Compound; Method; Remark; Result
CuPd(110)/Co-terminated FeSi-structured CoSi(111) interface; ML-r2SCAN+rVV10; this method failed a lab check; reversible work per unit area to separate the interface into two free surfaces 3.48 J/m^2
Mo(111)/PtTe₂ monolayer junction; ML-r2SCAN+rVV10 with HSE06 band edges; this method failed a lab check; Φ_Bn 1.14 eV